Q: What does ML-r2SCAN+U+rVV10 give for K2ScVF10 in P1?
A: The mean electron effective mass is 28 m_e.

Task: estimate the ML-r2SCAN+U+rVV10 result for CuMg3Br8 in C2/m.
Answer: mean electron effective mass 9.8 m_e

Q: What does ML-r2SCAN+U give for Y11BeW12O48 in P1?
A: The mean electron effective mass is 6.7 m_e.

Q: What does ML-DFT-r2SCAN give for Ta3Nb9WO33 in C2?
A: The mean electron effective mass is 1.04 m_e.

Q: What does ML-DFT-r2SCAN give for Bi6Zr3WO18 in P1?
A: The mean electron effective mass is 1.39 m_e.

Task: estimate the ML-DFT-r2SCAN result for CsMg3SiPO8 in Pnma.
Answer: mean electron effective mass 0.46 m_e

Task: estimate the ML-r2SCAN+rVV10 result for AlInGa2S6 in I-4.
Answer: mean electron effective mass 0.33 m_e

Task: estimate the ML-DFT-r2SCAN result for RaZnMnSe3 in Cmcm.
Answer: mean electron effective mass 0.52 m_e

Task: estimate the ML-DFT-r2SCAN result for Sr8Ce4Mg3FeS20 in P1.
Answer: mean electron effective mass 38 m_e

Q: What does ML-r2SCAN+U+rVV10 give for CoBi2O3Br2 in P-1?
A: The mean electron effective mass is 0.76 m_e.

Task: estimate the ML-DFT-r2SCAN result for HfInBiAu2S6 in Pna21.
Answer: mean electron effective mass 0.64 m_e

Q: What does ML-r2SCAN+rVV10 give for Ge8H10ClNO3 in P-1?
A: The mean electron effective mass is 1.46 m_e.

Q: What does ML-r2SCAN+rVV10 give for Co5Bi2Sb3Se5 in P21?
A: The mean electron effective mass is 1.94 m_e.

Q: What does ML-r2SCAN+U give for MnInAlF6 in C2?
A: The mean electron effective mass is 0.97 m_e.

Q: What does ML-DFT-r2SCAN give for Si3B22C4 in P1?
A: The mean electron effective mass is 0.72 m_e.

Task: estimate the ML-DFT-r2SCAN result for trilithium heptaphosphide (Li3P7) in P212121.
Answer: mean electron effective mass 1.43 m_e

Q: What does ML-r2SCAN+rVV10 give for Fr6I5Br in C2/m?
A: The mean electron effective mass is 0.33 m_e.

Q: What does ML-r2SCAN+U give for Na2TlFe2Cl9 in P-3m1?
A: The mean electron effective mass is 25.3 m_e.

Task: estimate the ML-r2SCAN+rVV10 result for Rb2Al3AsSe4S4 in C2/c.
Answer: mean electron effective mass 1.67 m_e

Task: estimate the ML-r2SCAN+U+rVV10 result for CaAl2Br8 in C2/m.
Answer: mean electron effective mass 0.46 m_e

Task: estimate the ML-r2SCAN+U result for CaCrFe2SbO7 in P1.
Answer: mean electron effective mass 1.39 m_e

Task: estimate the ML-DFT-r2SCAN result for Cs4KTl3O14 in C2/m.
Answer: mean electron effective mass 1.04 m_e

Task: estimate the ML-r2SCAN+rVV10 result for Ti2PoO6 in C2.
Answer: mean electron effective mass 1.61 m_e

Task: estimate the ML-DFT-r2SCAN result for MgHg(BrO2)4·2H2O in C2/c.
Answer: mean electron effective mass 1.93 m_e